Machine-learning estimates, not calculations

| compound | functional | remark | work of separation W_sep [J/m^2] |
|---|---|---|---|
| Co (0001) deposited on B-terminated aluminium diboride-type MgB2 (10−14) | ML-r2SCAN+rVV10 | this method has passed no lab check, and failed one on pairs that react | 2.96 |
| film of LaOBr (001) on NdB3O6 (10-1) | ML-r2SCAN+rVV10 | - | 0.31 |